Estimated by a model fitted to DFT

[surrogate r²SCAN+rVV10] Nb5Si3(110) (I4/mcm)/Zn(0001) (P6_3/mmc) stack: work of separation = 3.29 J/m²
[surrogate r²SCAN+rVV10] ScS(100) (Fm-3m)/YB4(001) (P4/mbm) stack: work of separation = 3.14 J/m²